Provenance: each value below was estimated by a machine-learned model emulating the named method, and none was calculated or measured. Some random noise has been added.

According to surrogate HSE06, the interstitial detachment energy (cost of moving the added interstitial far from the cluster, all species neutral) for an extra vanadium atom between lattice sites trapped by a complex of one vacancy and one Se on adjoining lattice sites in diamond-cubic Ge equals 3.3 eV.
Estimated pairing energy (neutral pair from neutral constituents, > 0 is attractive) for the Ni–vacancy complex (Ni_i–V_Si) in zinc-blende SiGe (F-43m, ordered alloy) (surrogate HSE06): 3.0 eV.
The predicted interstitial trapping energy for the complex formed when an extra Cu atom between lattice sites joins a vacant site bordered by three Ga in substitutional positions in Si (remark: all defects neutral), using surrogate HSE06, is 2.5 eV.
Applied to the Ru-Sr pair (Ru_{i}–Sr_{Ge}) in Ge, surrogate HSE06 gives the Eb for neutral defects (positive if bound) as 2.2 eV.
The predicted E_bind (neutral defects, isolated defects minus complex) for the manganese-chlorine pair (Mn_i–Cl_Ge) in diamond-cubic Ge (Fd-3m), using surrogate HSE06, is about 2.2 eV.
Checked the surrogate HSE06 complex binding energy for neutral defects (isolated defects minus complex) for substitutional Cl paired with substitutional Mo in diamond cubic silicon (Fd-3m) and got 1.55 eV.
For reference, the surrogate HSE06 pairing energy (neutral defects, isolated defects minus complex) for interstitial Au neighboring interstitial vanadium in Ge is 1.2 eV.
Estimated trapping energy (energy released when the neutral cluster binds one more neutral interstitial) for diamond-cubic germanium (Fd-3m) containing B at an interstitial site attached to a vacancy decorated with two N on adjacent substitutional sites (surrogate HSE06): about 3.7 eV.
Entry for the complex formed by Ga incorporated on the Si sublattice and interstitial O in zincblende Si$_{0.5}$Ge$_{0.5}$ (F$\bar{4}$3m, no. 216, an ordered alloy): surrogate HSE06 binding energy of the complex (isolated defects minus complex) for neutral defects = 0.4 eV.
Here the sequential binding energy (energy with which the preformed neutral cluster holds one further neutral interstitial) for germanium (Ge) containing the Zr interstitial attached to a vacancy whose nearest neighbours include one Te is given by surrogate HSE06 as about 2.4 eV.
The surrogate HSE06 data give the pairing energy (isolated defects minus complex) for neutral defects for the complex formed by Ag incorporated on the Si sublattice and Cu incorporated on the Si sublattice (Ag_Si–Cu_Si) in zincblende SiGe (an ordered alloy) as 0.3 eV.
For Cu on Si's site next to interstitial S in diamond cubic Si (Fd-3m), the surrogate HSE06 binding energy of the complex (positive if bound) for neutral defects is about 1.84 eV.
At the surrogate HSE06 level, the incremental interstitial binding energy for the complex formed when an interstitial Hf atom joins the dopant-decorated vacancy In2V in Ge (remark: all defects neutral) is 2.3 eV.
In the surrogate HSE06 description of Sc on Ge's site next to interstitial Mn in zinc-blende SiGe (F-43m, an ordered alloy), the binding energy (positive if they attract) (between neutral defects) is about 1.5 eV.
With exchange and correlation described by surrogate HSE06, the interstitial detachment energy (cost of moving the added interstitial far from the cluster, all species neutral) for one O atom in an interstitial position added to the dopant-decorated vacancy S2V in α-Ge is 1.7 eV.
Checked the surrogate HSE06 interstitial-to-cluster binding energy for a monovacancy with three C substituted in its first shell in elemental silicon with a single H interstitial attached (remark: all defects neutral) and got about 3.3 eV.
Checked the surrogate HSE06 total neutral-cluster binding energy for the Sn2CV complex in Si (silicon) and got 2.4 eV.
